A fitted model's guesses for real and hypothetical materials (not calculations).

* cubic YSb(100)/Td-WTe2(001) interface: ML-r2SCAN+rVV10 contact potential -0.53 eV
* Pm-3m ScAl3(100) on Fm-3m ZrN(100): ML-r2SCAN+rVV10 contact potential 2.13 eV